K2SiAs2 (Ibam, #72); ML-DFT (r2SCAN); shear modulus 11 GPa
Ca3SnH2 (Cmcm); ML-hybrid DFT (HSE06); electronic permittivity 11
copper(111)/zinc metatitanate (0001) interface; ML-r2SCAN+rVV10 with HSE06 band edges; electron barrier 2.2 eV
amorphous Fe52Al48 oxide; ML-r2SCAN with HSE06's shift (remark: a learned potential made the glass; this method failed a lab check); predicted Tauc gap 4.0 eV